yeah Cr1 Fe1 O4 (Pbcn) has an ML-estimated thermal conductivity of 7.9 W/(m K)
The material of interest, Ge1 O3 Rb1, has an ML-estimated thermal conductivity of 0.0125 W/(cm K).
Cs2 I3 Na1 [R-3]? ML-estimated thermal conductivity κ is 0.70 W/(m K).
// Hf6 Ni7 Pd3 Sr1: ML-estimated thermal conductivity is 14.3 W/(m K)